Machine-learning estimates, not calculations

[estimated r2SCAN] hexagonal ZnO (P6_3mc, no. 186), diffusion of the Fe(Zn)-Vac(Zn) complex, wurtzite, charge state -1: migration barrier = 1.12 eV
[ML-predicted HSE06] θ-Al2O3, complex of substitutional lithium on the aluminum site and substitutional rhenium on the aluminum site (remark: shallow levels aren't counted): ε(+/0) − E_v = 0.63 eV
[estimated r2SCAN] tetragonal InGaAs2 (P-4m2, no. 115), ruthenium interstitial migration, ordered zinc-blende, charge state 0: migration barrier = 0.49 eV
[surrogate HSE06] α-GaN, complex of substitutional phosphorus on the nitrogen site and substitutional strontium on the gallium site: pair binding energy (> 0 is attractive) for Fermi energy at the conduction band edge = -0.47 eV
[ML-HSE06] bixbyite In2O3 (Ia-3), C on O's site next to Se on O's site: pair binding energy (> 0 is attractive) for C(O)[2+] + Se(O)[0] ⇌ (C(O)–Se(O))[2+] = 0.86 eV
[ML-HSE06] wurtzite AlN (P63mc), interstitial H next to interstitial Mn: pair binding energy (> 0 is attractive) for H(i)[-] + Mn(i)[0] ⇌ (H(i)–Mn(i))[-] = 0.43 eV
[ML-estimated HSE06] zincblende SiGe, complex of substitutional beryllium on the silicon site and a nitrogen interstitial defect, an ordered alloy: pair binding energy (> 0 is attractive) for Be(Si)[2-] + N(i)[+] ⇌ (Be(Si)–N(i))[-] = 1.24 eV
[estimated HSE06] cubic BN (F-43m, no. 216), iodine interstitial migration, zinc-blende, charge state +1: migration barrier = 2.58 eV
[ML-predicted r2SCAN] MgO (Fm-3m), Na migration by the vacancy mechanism, rock-salt, on Mg's site, paired with a vacancy of Mg, charge -3: migration barrier = 2.04 eV
[ML-predicted r2SCAN] orthorhombic TiSi2 (Fddd, no. 70), diffusion of the Br(Si)-Vac(Si) complex, C54: migration barrier = 1.04 eV
[surrogate HSE06] β-Ga2O3 (C2/m), vacancy of Ga next to interstitial O: pair binding energy (> 0 is attractive) for Vac(Ga)[+] + O(i)[0] ⇌ (Vac(Ga)–O(i))[+] = 2.24 eV
[estimated HSE06] ZB GaAs, complex of substitutional calcium on the gallium site and substitutional germanium on the gallium site: pair binding energy (> 0 is attractive) for Fermi energy at the valence band edge = 0.32 eV